Estimated by a model fitted to DFT

Calculations on the CoAl2O4(100)/AlO2H(100) interface with ML-predicted r²SCAN+rVV10 yield a work of separation of 0.99 J/m2.
With ML-predicted r²SCAN+rVV10, we obtain for the Ba2PCl(10-14)/MgSb2O6(001) interface a work of separation of 2.12 J/m2.
Calculations on the Mo3B2(100)/Mg(0001) interface with ML-predicted r²SCAN+rVV10 yield a work of separation of 2.86 J/m2.
Calculations on the TiSi2(021) (Cmcm)/Sr2NI(0001) interface with ML-predicted r²SCAN+rVV10 (remark: this method failed a lab check: work of separation) yield a work of separation of 0.2 J/m2.
With ML-predicted r²SCAN+rVV10, we obtain for Sr(001) on SnO2(100) (rutile structure) (remark: this method failed a lab check: a work of adhesion's change between two substrates) a work of separation of 2.29 J/m2.
With ML-predicted r²SCAN+rVV10, we obtain for the MgMoN2(10-12)/CaSe(100) interface a work of separation of 0.69 J/m2.
Calculations on Pm-3m ScPt3(111) on Fm-3m Na2Te(111) with ML-predicted r²SCAN+rVV10 (remark: this method failed a lab check: work of separation) yield a work of separation of 0.89 J/m2.
With ML-predicted r²SCAN+rVV10, we obtain for the Ti(0001)/Ti5Si3(10-11) interface a work of separation of 4.07 J/m2.
With ML-predicted r²SCAN+rVV10, we obtain for Mg(0001) on SnO(001) (litharge structure) (remark: this method failed a lab check: a work of adhesion's change between two substrates) a work of separation of 0.34 J/m2.
With ML-predicted r²SCAN+rVV10, we obtain for Fd-3m YIr2(111) on Pbcm PbO(100) (remark: this method failed a lab check: work of separation) a work of separation of 1.2 J/m2.
Calculations on the ZrSi2(010)/Ag(100) interface with ML-predicted r²SCAN+rVV10 yield a work of separation of 2.35 J/m2.
Calculations on Fm-3m Ir(100) on P63/mmc Ru(0001) with ML-predicted r²SCAN+rVV10 yield a work of separation of 5.82 J/m2.